Every entry in this file is a machine-learned estimate of what the listed functional would return, not a calculated or measured result. Some random noise has been added.

Checked the estimated r2SCAN interface segregation energy (referenced to the dopant inside the semiconductor, negative if the best interface site attracts it) for a substitutional Al atom at the interface that SiGe(001) forms with Ti₂Pd (remark: an idealized interface) and got -1.4 eV.
Estimated r2SCAN | a substitutional Mg atom at the plane of contact between Ti₂Pd and Si(110) (remark: an idealized interface) | bulk-to-interface segregation energy | -3.23 eV
Estimated r2SCAN puts the segregation energy (best interface site versus semiconductor bulk, negative values favour pile-up) for an interstitial Ta atom at the plane of contact between ZrSi₂ and Ge(110) (remark: an idealized interface) at -2.79 eV.
In estimated r2SCAN, the segregation energy associated with a single Ru interstitial at the interface that Si(111) forms with Gd₅Si₃ (relaxed from COD 1533596) (remark: an idealized interface) is -2.6 eV.
The estimated r2SCAN result for the segregation energy of Sn at a site normally held by Ge at the interface that Ge(110) forms with V₃Pd (remark: an idealized interface) is about -0.22 eV.
Within the estimated r2SCAN approximation, the bulk-to-interface transfer energy (dopant energy at the best interface site minus that in the semiconductor) for S on a host lattice site at the buried interface of Sc₅Sn₃ (relaxed from COD 8104090)-covered Si(001) (remark: an idealized interface) takes the value about -3.66 eV.
For the Eu (bcc)/Si(001) interface with an extra Na atom between lattice sites (remark: an idealized interface), the interface segregation energy (lowest-energy interface site minus semiconductor bulk site) expected from estimated r2SCAN is about -1.71 eV.
What does estimated r2SCAN give for the solute segregation energy (energy with the dopant at its preferred interface site less that with it in the semiconductor) of B occupying one Si site at the interface of SiGe(001) with an overlayer of Yb₃Si₅ (remark: an idealized interface)? about -0.8 eV.
As for interstitial Cl sitting between the Os film and the Si(111) surface (remark: an idealized interface), the interface segregation energy with estimated r2SCAN comes out at -2.7 eV.
Question: For Be at a site normally held by Ge located at the Ge(110)/Rh boundary (remark: an idealized interface), what is the dopant segregation energy (best interface site relative to the semiconductor interior, negative if the interface is preferred) in estimated r2SCAN? Answer: -0.64 eV.
Property: segregation energy (best interface site versus semiconductor bulk, negative values favour pile-up); system: Mg substituting for Si at the Ta₂Co/Si(001) interface (remark: an idealized interface); estimated r2SCAN value: about -2.8 eV.
The estimated r2SCAN value of the interface segregation energy (lowest-energy interface site minus semiconductor bulk site) for Bi on the Si sublattice at the Si(001) face beneath a layer of Sc₂Pt (remark: an idealized interface) is -1.18 eV.
Next is an interstitial Hf atom in the interfacial region of YSb/Ge(001) (remark: an idealized interface), where estimated r2SCAN puts the minimum segregation energy (interface minus semiconductor interior, at the most favourable site) at -2.0 eV.
